Learned estimates of DFT results for possibly hypothetical materials (not simulated directly):

1. WTc2Cd [P-6m2], (0001) surface: ML-PBEsol WF 4.32 eV
2. Pt3Ga on AlGaN2(10-10): ML-r²SCAN with HSE06 band edges (remark: this method failed a lab check) φBn 2.18 eV
3. GaSbTeSe glass (atomic ratio Ga:Sb:Te:Se = 13:18:45:24): ML-r²SCAN+D3 (remark: a learned potential made the glass) estimated bandgap without tail states 1.11 eV
4. RbMg4P3 [P4/mmm]: ML-r2SCAN static dielectric constant κ 12.9
5. BaLa11Sb4Te8 [P4/mmm]: ML-r²SCAN+rVV10 formation energy per atom -1.77 eV atom⁻¹
6. P42/mnm MnF2(100) on P3121 Te(10-10): ML-r²SCAN+rVV10 with HSE06 band edges valence band offset ΔEv (positive if lower in Te) -2.27 eV
7. NbAgK2S4 [Fddd]: ML-r²SCAN+rVV10 estimated band gap 2.35 eV
8. Al–Y–B–O–N glass (20.7 at.% Al, 13.4 at.% Y, 6.5 at.% B, 56.4 at.% O and 3 at.% N): ML-r²SCAN+rVV10 (remark: a learned potential made the glass) E_form -3.24 eV atom⁻¹